A fitted model's guesses for possibly hypothetical materials (not simulated directly):

## Al(111)/1L HfS2 contact
ML-r²SCAN+rVV10 results
rigid work of separation: 0.51 J m⁻²

## La3Pt2Zn9 [Immm]
ML-DFT-r2SCAN results
plasma energy: 3.45 eV

## calcium pyroarsenate (Ca2As2O7) [P-1], (0 1 0) surface
ML-DFT-r2SCAN results
specific surface energy: 0.59 J m⁻²

## amorphous 62.1ZrO2-24.1Ta2O5-8.3Al2O3-5.5Lu2O3 (mol%)
ML-r²SCAN+rVV10 results
remark: a learned potential made the glass
elastic modulus: 119 GPa